ZrAuZn (P63/mmc) | ML-r²SCAN | ħω_p (intraband, unscreened) 5.14 eV
Bi₂MnPdO₆ (P2₁/c, No. 14) | ML-HSE | estimated direct band gap 1.21 eV
La₂TaRh₃Si₄ (P4̄m2, No. 115) | ML-r²SCAN | small-sphere absorption in water over the 700–1350 nm range 5.88 μm²/μm³
ScHf₉N₁₂ (C2/m, No. 12) | ML-r²SCAN | imaginary part of the dielectric constant due to interband transitions at 5 eV 5.42
AgTa₂O₆ (Pbcn, No. 60), T/K = 300 | ML-r²SCAN+rVV10 | τ_median of heat-conducting phonons 11.4 ps
MoP₄O₁₂ (C2/c, No. 15) | ML-r²SCAN+U and HSE06 | maximum polar-mode LO frequency ω_LO 1376 cm^-1
Pmmn Cu3Al(100) on P21/c TiO2(10-1) | ML-r²SCAN+rVV10 with HSE06 band edges (remark: this method failed a lab check) | hole Schottky barrier 3.05 eV
Co₃Ni₁₂Rh (P4/mmm, No. 123) | ML-r²SCAN | cohesive energy per atom 4.72 eV per atom
CoBeAl (P4/mmm, No. 123) | ML-r²SCAN (remark: probably metallic, and in good metals electrons carry most of the heat) | minimum lattice thermal conductivity 2.06 W m-1 K-1
C6H8ZnCl2N2 (P21/m) | ML-r²SCAN with spin–orbit coupling | coefficient α of the SOC-induced valence-band spin splitting 0.0000 eV Å
BaTeS₃ (Pna2₁, No. 33) | ML-r²SCAN+rVV10 | single-crystal elastic constant C66 16.0 GPa
CaScInAl (P4mm) | ML-r²SCAN | Poisson ratio 0.265
LaScSn₆ (P4/mmm, No. 123) | ML-r²SCAN | imaginary part of the dielectric constant due to interband transitions at 1 eV 49.2
CoNi2CuSb (P4/mmm) | ML-r²SCAN | 650 nm reflectance 57.1 %
FrLiAu2Cl4 (I222) | ML-r²SCAN+rVV10 shifted to the HSE06 gap | direct absorption edge (α = 1 μm⁻¹) 4.29 eV
In₃VF₆ (Pnnm, No. 58) | ML-r²SCAN+U+rVV10 | saturation magnetization 0.119 T
SnGe2S6 (C2/c), at 300 K | ML-r²SCAN | τ_median of heat-conducting phonons 12.1 ps
Ag₂O(SeO₃)₂ (Pba2, No. 32) | ML-r²SCAN+rVV10 and r²SCAN | square of the largest thickness-shear coupling factor k 8.3 %
Sn12MoIr15O9 (P6/mmm) | ML-r²SCAN | largest principal value of ω_p 2.86 eV
TaMo₄S₈ (Cm, No. 8) | ML-r²SCAN | 450 nm reflectance 40.6 %
Ti₁₅CoCu₂ (Cmmm, No. 65) | ML-r²SCAN | ħω_p (intraband, unscreened) 2.01 eV
V₄N (P3₁21, No. 152) | ML-r²SCAN | shear-wave speed c_s 3.74 km s⁻¹
NiBi₂O₄ (P4₁22, No. 91) | ML-r²SCAN+U | T_Debye 246 K
Nb₂MnPd (P4/mmm, No. 123) | ML-r²SCAN | 450 nm reflectance 55.4 %